{"compound": "AlAsSb (62.5% Sb)/AlP interface on a (001) InP substrate", "method": "ML-HSE06 + SOC", "remark": "this method failed a lab check", "hole barrier from the first layer into the second [eV]": 0.79}
{"compound": "MgS0.125Se0.875/AlAs0.5625Sb0.4375 on GaAs(110)", "method": "ML-HSE06 + SOC", "remark": "this method failed a lab check", "hole barrier from the first layer into the second [eV]": -2.20}
{"compound": "InAsSb (18.75% Sb)/InAlSb (18.75% In) interface on a (110) InAs substrate", "method": "ML-HSE06 + SOC", "remark": "this method failed a lab check", "hole barrier from the first layer into the second [eV]": -0.16}
{"compound": "Al0.1875Ga0.8125As/Ge on Si0.75Ge0.25(001)", "method": "ML-HSE06 + SOC", "remark": "this method failed a lab check", "hole barrier from the first layer into the second [eV]": -0.70}